# Neural-network predictions for possibly hypothetical materials (not first-principles results)

ML-r2SCAN run on tetragonal Ga3Na6SbF20 in P4/m finished: heat of formation = -2.9 eV per atom